amorphous Ge38S25Se24Sb13 by ML-r2SCAN+rVV10 (remark: a learned potential made the glass) -> mass density ρ_m 4.41 g/cc
cubic Sc2Sn2O7 [#227] by ML-r2SCAN -> effective mass of holes 1.70 m0
tetragonal Ti2AuAl2 [#127], (201)-oriented surface by ML-r2SCAN -> r²SCAN adsorption energy of H2O -0.95 eV
rhombohedral GeSb6Te10 [#166] by ML-r2SCAN+rVV10 -> shear elastic modulus 22.8 GPa